* Zn9Mg2Sr3 [Immm]: ML-r2SCAN ε_2 at 0.75 eV excluding the intraband (Drude) term 61
* La2Zr2O7 (lanthanum zirconium oxide) [Pnnm]: ML-r2SCAN+U and HSE06 sum of IR intensities 13200 km/mol